Machine-learning estimates, not calculations

ML-HSE predicts that Ba incorporated on the Si sublattice complexed with Li incorporated on the Si sublattice in sinoite (disilicon dinitride oxide) (remark: shallow levels aren't counted) has a transition level above valence band (-2/-3) of 3.5 eV.

ML-predicted HSE predicts that Ag incorporated on the Si sublattice complexed with La incorporated on the Hf sublattice in zircon-type hafnium orthosilicate (remark: shallow levels aren't counted) has a transition level above valence band (0/-1) of 0.98 eV.

estimated HSE gives P incorporated on the O sublattice complexed with S incorporated on the O sublattice in α-quartz silicon dioxide in P3_221, trigonal (remark: shallow levels aren't counted) a transition level above valence band (+3/+2) of 0.64 eV.

estimated HSE gives Al incorporated on the Ga sublattice complexed with Nb incorporated on the Ga sublattice in monoclinic gallium(III) oxide (remark: shallow levels aren't counted) a transition level above valence band (+1/0) of 3.61 eV.

ML-estimated HSE predicts that N incorporated on the C sublattice complexed with a Co interstitial in 4H-silicon carbide (remark: shallow levels aren't counted) has a transition level above valence band (+2/+1) of 1.77 eV.

estimated HSE predicts that Zr on Ga's site next to interstitial H in wurtzite GaN in P63mc (remark: shallow levels aren't counted) has a transition level above valence band (+2/0) of 2.1 eV.

ML-estimated HSE gives Be incorporated on the Hf sublattice complexed with Mn incorporated on the Hf sublattice in monoclinic hafnia (remark: shallow levels aren't counted) a transition level above valence band (-1/-2) of 1.93 eV.

estimated HSE predicts that In on Al's site next to Na on Al's site in alpha-Al2O3 in R-3c (remark: shallow levels aren't counted) has a transition level above valence band (-1/-2) of 1.6 eV.

estimated HSE predicts that substitutional S complexed with a Na interstitial in diamond cubic silicon in Fd-3m, cubic (remark: shallow levels aren't counted) has a transition level above valence band (+2/+1) of 0.09 eV.

ML-HSE predicts that Zr incorporated on the Sr sublattice complexed with a Mn interstitial in tetragonal STO in I4/mcm, tetragonal (remark: shallow levels aren't counted) has a transition level above valence band (+2/+1) of 3.09 eV.

surrogate HSE predicts that Ti incorporated on the Y sublattice complexed with Ti incorporated on the Y sublattice in C-type yttria (remark: shallow levels aren't counted) has a transition level above valence band (-1/-2) of 5.33 eV.

ML-HSE gives B on Al's site next to interstitial Ni in wurtzite AlN in P63mc (remark: shallow levels aren't counted) a transition level above valence band (+2/+1) of 1.44 eV.

surrogate HSE predicts that Fe incorporated on the W sublattice complexed with Ti incorporated on the W sublattice in 2H-tungsten disulphide in P6_3/mmc, hexagonal (remark: shallow levels aren't counted) has a transition level above valence band (0/-1) of 0.17 eV.

surrogate HSE predicts that Ag on La's site next to Br on O's site in hexagonal La2O3 in P-3m1 (remark: shallow levels aren't counted) has a transition level above valence band (-1/-3) of 4.94 eV.

estimated HSE predicts that Mg incorporated on the Mo sublattice complexed with W incorporated on the Mo sublattice in 2H-molybdenum disulphide (remark: shallow levels aren't counted) has a transition level above valence band (-1/-2) of 0.6 eV.

ML-estimated HSE predicts that Al incorporated on the Zr sublattice complexed with a N interstitial in monoclinic ordered Hf0.5Zr0.5O2 in Pc, monoclinic (alloy in an ordered configuration) (remark: shallow levels aren't counted) has a transition level above valence band (+4/+2) of 1.18 eV.